- La3Si2O7Cl3 in #4, calculated at 300 K: ML-r2SCAN ρc_v 1.95 MJ/(m³ K)
- Na3BiTe3 in #198, calculated at 300 K: ML-r2SCAN+rVV10 ρc_v 1.30 MJ/(m³ K)
- CuMoF6 in #148, calculated at 300 K: ML-r2SCAN+U ρc_v 2.74 MJ/(m³ K)
- Li2FeSi3S6 in I41cd, at 300 K: ML-r2SCAN+rVV10 ρc_v 1.80 MJ/(m³ K)